Estimates from a network trained on simulations for materials that may not exist

Calculations on RaSrWO5 (radium strontium tungsten oxide) (R-3m, rhombohedral) (at 300 kelvin) with ML-r2SCAN yield a κ_L (isotopically pure) of 1.85 W/m-K.
With ML-r2SCAN+U, we obtain for Sr3CoGaO6 (C2/c) (at 300 K) a κ_L (isotopically pure) of 4.8 W/m-K.
Calculations on K2Cu2SnO4 (C2/c) (at 300 K) with ML-r2SCAN yield a κ_L (isotopically pure) of 2.18 W/m-K.
Calculations on VCr2Cd5BiO12 (P-1, triclinic) (temperature: 300) with ML-r2SCAN yield a direction-averaged phonon thermal conductivity of the isotopically pure crystal at 300 K from the Boltzmann transport equation with r2SCAN of 1.83 W/m-K.
Calculations on ordered In0.875Al0.125As (F-43m, cubic) with ML-r2SCAN yield a direction-averaged phonon thermal conductivity of the isotopically pure crystal at 300 K from the Boltzmann transport equation with r2SCAN of 17.0 W/m-K.
With ML-r2SCAN+rVV10, we obtain for HgP4 (P21/c) a direction-averaged phonon thermal conductivity of the isotopically pure crystal at 300 K from the Boltzmann transport equation with r2SCAN of 1.07 W/m-K.
Calculations on RbMgF3 (C2/c) (at 300 K) with ML-r2SCAN+U yield a κ_L (isotopically pure) of 2.84 W/m-K.
With ML-r2SCAN, we obtain for Zn(OH)2 (P212121) (at 300 K) a κ_L (isotopically pure) of 5.6 W/m-K.